Rough figures, taken from calculations and perturbed at random

baddeleyite-type hafnium oxide, nearest-neighbor Zr_Hf–Oᵢ pair by approximate HSE06 → binding energy of the complex (Zr_Hf× + Oᵢ•• -> (Zr_Hf–Oᵢ)••, > 0 is attractive) 0.21 eV
alpha-alumina in R3̄c, No. 167, nearest-neighbor Ca_Al–N_O pair by approximate HSE06 → binding energy of the complex (Ca_Al′ + N_O• -> (Ca_Al–N_O)×, > 0 is attractive) 1.51 eV
4H-silicon carbide, nearest-neighbor Ge_Si–V_C pair by approximate HSE06 → binding energy of the complex (Ge_Si× + V_C•• -> (Ge_Si–V_C)••, > 0 is attractive) 0.87 eV
wurtzite gallium nitride, nearest-neighbor C_N–Sn_Ga pair by approximate HSE06 → binding energy of the complex (neutral defects, > 0 is attractive) 3.36 eV
cubic MgO (magnesium oxide) in Fm3̄m, No. 225, nearest-neighbor N_O–N_O pair by approximate HSE06 → binding energy of the complex (N_O′ + N_O′ -> (N_O–N_O)′′, > 0 is attractive) -1.06 eV
monoclinic HfZrO₄ (HZO) in Pc, No. 7, nearest-neighbor Sr_Hf–V_O pair, an ordered alloy by approximate HSE06 → binding energy of the complex (neutral defects, > 0 is attractive) 6.81 eV
diamond (carbon), nearest-neighbor Al_C–Hᵢ pair by approximate HSE06 → binding energy of the complex (Al_C′ + Hᵢ× -> (Al_C–Hᵢ)′, > 0 is attractive) -0.35 eV
c-indium oxide, nearest-neighbor F_O–Mg_In pair by approximate HSE06 → binding energy of the complex (E_F at midgap, > 0 is attractive) 0.48 eV